{"formula": "LuErSbTe3", "sg": "P-3m1, trigonal", "xc": "ML-r2SCAN+rVV10", "unscreened plasma frequency [eV]": 1.38}
{"formula": "GaIr5Nb4", "sg": "Pmmm, orthorhombic", "xc": "ML-r2SCAN", "unscreened plasma frequency [eV]": 6.11}
{"formula": "Eu2PBr", "sg": "R-3m, rhombohedral", "xc": "ML-r2SCAN+rVV10", "unscreened plasma frequency [eV]": 0.87}
{"formula": "Ag2Al8NbTi3", "sg": "P-6m2, hexagonal", "xc": "ML-r2SCAN", "unscreened plasma frequency [eV]": 2.86}
{"formula": "Pt8Ti2Si", "sg": "Immm, orthorhombic", "xc": "ML-r2SCAN", "unscreened plasma frequency [eV]": 2.89}
{"formula": "Mg4AuNi3La2", "sg": "P-4m2, tetragonal", "xc": "ML-r2SCAN", "unscreened plasma frequency [eV]": 4.01}
{"formula": "Ni2SrLi2", "sg": "C2/m", "xc": "ML-r2SCAN", "unscreened plasma frequency [eV]": 3.15}
{"formula": "In2Ag4MgLa", "sg": "R-3m, rhombohedral", "xc": "ML-r2SCAN", "unscreened plasma frequency [eV]": 4.97}
{"formula": "BaCaAl", "sg": "C2/m", "xc": "ML-r2SCAN", "unscreened plasma frequency [eV]": 2.22}
{"formula": "Sc4CuAgGa2", "sg": "R-3m", "xc": "ML-r2SCAN", "unscreened plasma frequency [eV]": 3.36}
{"formula": "Ni8Fe3", "sg": "C2/m, monoclinic", "xc": "ML-r2SCAN, from the Fermi surface", "direction-averaged plasma frequency [eV]": 5.88}
{"formula": "CoIr2Zr4Ge", "sg": "P1, triclinic", "xc": "ML-r2SCAN", "unscreened plasma frequency [eV]": 1.92}